Machine-learning estimates for known or invented materials (not simulated directly).

At the ML-DFT-r2SCAN level, Mn in dilute solid solution in Ti (P6/mmm, hexagonal) shows a dissolution energy from the elemental solute of 0.16 eV.